Ba vacancy in BaMg2As2 (space group P-3m1) was studied in ML-r2SCAN+rVV10 with HSE06 band edges (remark: further charges may be stable), where its acceptor level (-1/0) above E$_v$ equals 0.1 eV.

A P-on-S antisite defect in AgLi$_3$P$_2$S$_2$ (space group P$\bar{4}$m2, #115) was studied in ML-r2SCAN+rVV10 with HSE06 band edges (remark: further charges may be stable), where its acceptor level (-1/0) above E$_v$ equals 0.7 eV.